Estimated by a model fitted to DFT

wurtzite GaN, 1NN complex of Li at a site normally held by Ga with Lu on the Ga sublattice by ML-estimated HSE06 => Fermi-level-dependent binding energy at the valence band's top 0.35 eV
silicon, Au on the Si site next to Pt on the Si site by estimated HSE06 => energy gain upon Au_Si(0) + Pt_Si(0) → Au_Si–Pt_Si(0) 1.48 eV
orthorhombic Si2N2O, C_N substitution paired with I replacing a N atom by surrogate HSE06 => neutral-state association energy 1.65 eV
alpha-quartz GeO2, Se replacing an O atom next to interstitial H by surrogate HSE06 => binding energy (positive if they attract) (between neutral defects) 0.2 eV